Surrogate-model predictions

compound & functional & remark & result \\
\hline
P6/mmm NdGa2(10-12) on Pm-3m TlCl(100) & surrogate r2SCAN+rVV10 & this method failed a lab check: work of separation & separation work 1.09 J/m2 \\
K (110) on top of fluorite-type BaF2 (111) & surrogate r2SCAN+rVV10 & this method failed a lab check: a work of adhesion's change between two substrates & ideal work of separation (W_sep) 0.3 J/m2 \\
Pa-3 PdAs2(110) on Imma NiFe2O4(100) [spinel (110)] & surrogate r2SCAN+rVV10 & this method failed a lab check: work of separation & separation work 1.44 J/m2 \\
SrO (100) covered by Pt2Si3 (10-10) & surrogate r2SCAN+rVV10 & this method failed a lab check: work of separation & separation work 1.16 J/m2 \\